compound & symmetry & theory & remark & result \\
\hline
amorphous Co$_{83}$B$_9$Si$_8$ & - & ML-DFT (r2SCAN) & a learned potential made the glass; the modulus is about 15% above a fully relaxed glass's & E 164 GPa \\
TiBi(011) & Cmmm & ML-DFT (r2SCAN) & - & vacuum work function 4.24 eV \\